Machine-learning estimates for real and hypothetical materials

| Crystal | Symmetry | Method | Result |
|---|---|---|---|
| CsPu2F7 | Cmmm | ML-HSE06 | high-frequency dielectric constant 2.3 |
| ordered Cd0.2Zn0.8Se | R3m | ML-r²SCAN | ε_∞ (r2SCAN) 6.4 |
| Rb2PdPt2S4 | Fmmm | ML-r²SCAN | ε_∞ (r2SCAN) 6.3 |
| Pb7GeSe8 | Cmcm | ML-r²SCAN | high-frequency dielectric constant 17 |
| Be13SnTe14 | P3m1 | ML-r²SCAN | ε_∞ (r2SCAN) 7.8 |
| MgHg2CdSe4 | I-42m | ML-r²SCAN | ε_∞ (r2SCAN) 7.7 |
| wurtzite-derived Zn3MoN4 | - | ML-r²SCAN | ε_∞ (r2SCAN) 7.0 |
| ordered Mg0.5Zn0.5O | R-3m | ML-r²SCAN | ε_∞ (r2SCAN) 3.7 |
| Mg3GaHg3S7 | P1 | ML-HSE06 | high-frequency dielectric constant 5.6 |
| CuNO3 | R-3 | ML-r²SCAN | high-frequency dielectric constant 7.6 |
| MgGa2Al4SiN8 | Pm | ML-HSE06 | high-frequency dielectric constant 4.3 |
| TbFeO3 | R3c | ML-HSE06, on the structure from r2SCAN+U | high-frequency dielectric constant 4.9 |
| Ba3P2O8 | R-3m | ML-HSE06 | high-frequency dielectric constant 3.0 |
| CaGeF6 | Pbcn | ML-r²SCAN | ε_∞ (r2SCAN) 2.0 |
| RbNa2NbO4 | I-42m | ML-r²SCAN | high-frequency dielectric constant 2.7 |
| Rb9SrZr3F23 | P4/mbm | ML-HSE06 | high-frequency dielectric constant 2.1 |
| CuNb4O11 | P6322 | ML-r²SCAN | high-frequency dielectric constant 6.3 |
| Ga2SnS | I-42d | ML-r²SCAN | ε_∞ (r2SCAN) 14 |
| Rb5ZnHSI4 | P4/mmm | ML-r²SCAN | high-frequency dielectric constant 2.9 |
| LaMoO4 | C2 | ML-r2SCAN+U and HSE06 | high-frequency dielectric constant 4.8 |
| CaHfTeO6 | P-31c | ML-r²SCAN | high-frequency dielectric constant 3.5 |
| NaCu(BrO3)3 | P-1 | ML-r2SCAN and HSE06 | high-frequency dielectric constant 3.0 |
| Al2Ag6Pd3Cl24 | P41 | ML-r²SCAN | ε_∞ (r2SCAN) 5.6 |
| Cs2Ba3Cu2As2S10 | C2/m | ML-HSE06 | high-frequency dielectric constant 4.9 |